Machine-learning estimates, not calculations

estimated r²SCAN+rVV10 run on Pm3̄n Mo₃Ga(111) deposited on F4̄3m BAs(111)A (remark: this method failed a lab check: work of separation) finished: ideal work of separation (W_sep) = 3.69 J/m2
estimated r²SCAN+rVV10 run on R32 Ni₃Se₂(011̄2) deposited on P4/mmm FeNi(100) finished: ideal work of separation (W_sep) = 2.6 J/m2
estimated r²SCAN+rVV10 run on I4₁md NbAs(101) deposited on Fm3̄m AcH₂(111) finished: ideal work of separation (W_sep) = 2.1 J/m2
estimated r²SCAN+rVV10 run on R3̄m PtCoO₂(0001) deposited on R3̄m Y₂C(101̄4) finished: ideal work of separation (W_sep) = 4.85 J/m2
estimated r²SCAN+rVV10 run on Fm3̄m GdSb(100) deposited on P6₃/mmc GaS(0001) (remark: this method failed a lab check: work of separation) finished: ideal work of separation (W_sep) = 0.9 J/m2
estimated r²SCAN+rVV10 run on Pnma YScO₃(001) deposited on Pbam Bi₂Al₄O₉(100) finished: ideal work of separation (W_sep) = 0.58 J/m2
estimated r²SCAN+rVV10 run on F-43m ZnS(110) on Pnma BaCO3(101) finished: ideal work of separation (W_sep) = 0.49 J/m2
estimated r²SCAN+rVV10 run on Fm3̄m Rh₂P(110) deposited on P3̄m1 SiTe₂(0001) finished: ideal work of separation (W_sep) = 1.49 J/m2
estimated r²SCAN+rVV10 run on I4/mmm NbGa₃(001) deposited on P3̄m1 Ge₂Sb₂Te₅(0001) (remark: this method failed a lab check: work of separation) finished: ideal work of separation (W_sep) = 1.02 J/m2
estimated r²SCAN+rVV10 run on Sr(001) on TaN-terminated ε-TaN-structured TaN(0001) (remark: this method has passed no lab check, and failed one on pairs that react) finished: separation work = 2.48 J/m2
estimated r²SCAN+rVV10 run on I4/mmm VNi3(101) on P6/mmm NbAu2(10-10) finished: ideal work of separation (W_sep) = 5 J/m2
estimated r²SCAN+rVV10 run on P3̄m1 TiS₂(0001) deposited on Pm3̄m Mg₃NF₃(100) finished: ideal work of separation (W_sep) = 0.58 J/m2
estimated r²SCAN+rVV10 run on Fd-3m YNi2(111) on R-3m Ba3Nb2O8(0001) (remark: this method failed a lab check: work of separation) finished: ideal work of separation (W_sep) = 1.46 J/m2
estimated r²SCAN+rVV10 run on I4/mmm Pa(110) deposited on Im3̄m Mo(100) finished: ideal work of separation (W_sep) = 4.91 J/m2
estimated r²SCAN+rVV10 run on Cmcm ZrGe2(001) on I4/mmm Tb2O2Te(102) (remark: this method failed a lab check: work of separation) finished: ideal work of separation (W_sep) = 1.15 J/m2
estimated r²SCAN+rVV10 run on Cmcm TiSi₂(010) deposited on Imm2 Cu₂SnTe₃(010) finished: ideal work of separation (W_sep) = 1.42 J/m2
estimated r²SCAN+rVV10 run on I4₁/amd WB(001) deposited on Fm3̄m ScS(100) finished: ideal work of separation (W_sep) = 2.12 J/m2
estimated r²SCAN+rVV10 run on Pm3̄m TiRe(100) deposited on R3̄m BaNiF₆(112̄0) (remark: this method failed a lab check: work of separation) finished: ideal work of separation (W_sep) = 5.02 J/m2
estimated r²SCAN+rVV10 run on Fm3̄m KF(100) deposited on P4₁2₁2 SiO₂(001) finished: ideal work of separation (W_sep) = 0.74 J/m2
estimated r²SCAN+rVV10 run on Pm3̄m SrTl(100) deposited on I4̄2d CdGeAs₂(100) (remark: this method failed a lab check: work of separation) finished: ideal work of separation (W_sep) = 1.71 J/m2
estimated r²SCAN+rVV10 run on P63/mmc Nb2GaC(0001) on P6/mmm NdGa2(10-11) finished: ideal work of separation (W_sep) = 3.38 J/m2
estimated r²SCAN+rVV10 run on Fm-3m CoSi2(111) on Pm-3m VTc(111) finished: ideal work of separation (W_sep) = 4.21 J/m2
estimated r²SCAN+rVV10 run on Pbcn BiVO₄(010) deposited on Pnma LaBO₃(101) finished: ideal work of separation (W_sep) = 0.96 J/m2
estimated r²SCAN+rVV10 run on I4/mmm TiGa₃(101) deposited on I4̄2m NiSi₃P₄(100) (remark: this method failed a lab check: work of separation) finished: ideal work of separation (W_sep) = 2.45 J/m2